Estimated by a model fitted to DFT

ML-predicted r²SCAN+rVV10 gives P6/mmm MgB2(10-11) on P-3m1 MgAl2C2(0001) (remark: this method failed a lab check: work of separation) a work of separation of 1.8 J/m².

ML-predicted r²SCAN+rVV10 predicts that hexagonal Mg(0001) covered by α-MoB(001) has a work of separation of 2.5 J/m².

ML-predicted r²SCAN+rVV10 gives Pnma Sb2Se3(100) on Cmcm Sr2Ta2O7(010) a work of separation of 0.3 J/m².

ML-predicted r²SCAN+rVV10 gives P4/nmm Bi2OS2(001) on F-43m CdSe(100) a work of separation of 0.3 J/m².